Estimates, from a fitted model

Each compound, then its ML-estimated S-wave velocity [km/s]
ZrFeW 2.51
Ti3GaCO 4.51
Ba(HSe)2 1.49
NbNiP 3.61
BeP2Ge 4.42
In0.4Ga3.6Se3 2.10
Cr3Sn 2.93
CsFe1.5Co0.5Se3 1.52
BaCuSe2 1.93
Ga7BAs8 3.06
LiEuAs0.95Si0.05 2.47
Cr3GeN2 3.87
CeTm4Lu3O12 2.94
LiNaCr2O7 2.48
TiFeAs 3.30
AsBaCl5 1.67
Na3PrP2 2.94
PCl5 1.52
SbLuRh 2.16
KNa2AlAs2 2.30
Fe2SiRu 3.46
Mn2Ni 2.99
Ga2GeS5 2.57
DyPd0.97Co0.03Sb 2.27
Ag2S0.89Se0.11 1.16
Ti2SbSe 2.84
BaMg(GeO3)2 3.02
TiMnP (P-62m) 4.31
LuNi0.73Co0.27Sb 2.53
KHo2Ag3Te5 1.66
K2Te5 1.44
CuBaInSe3 1.95